Surrogate-model predictions

formula & symmetry & system & theory & result \\
\hline
polar orthorhombic HfO2 & - & Re on Hf's site next to S on O's site & ML-estimated HSE06 & neutral-state association energy 0.76 eV \\
α-quartz SiO2 & P3221 & P on Si's site next to interstitial vanadium (V, which isn't a vacancy) & ML-HSE06 & E_b (P_Si^- + vanadium_i^0 -> (P_Si-vanadium_i)^-, positive if bound) 1.55 eV \\
4H-SiC & P63mc & complex of S replacing a Si atom and Se at a Si site & surrogate HSE06 & fixed-charge binding energy for S_Si(+1) + Se_Si(+1) → S_Si–Se_Si(+2) 0.74 eV \\
Si-I & - & Be_i-Mn_i complex & estimated HSE06 & binding energy (positive if they attract) (between neutral defects) 0.99 eV \\
h-BN & P63/mmc & interstitial Li beside substitutional Ga on the N sublattice & estimated HSE06 & binding energy (positive if they attract) (Ga_N(-1) + Li_i(+1) → Ga_N–Li_i(0)) 2.32 eV \\
wurtzite aluminium nitride & - & vanadium interstitial adjacent to In at the Al position & ML-predicted HSE06 & binding energy (positive if they attract) (In_Al(0) + vanadium_i(+3) → In_Al–vanadium_i(+3)) 0.05 eV \\
α-Al2O3 & R-3c & La on the Al sublattice immediately neighbouring the Ba-on-Al substitution & ML-HSE06 & binding energy with the Fermi level at the valence band's top -0.13 eV \\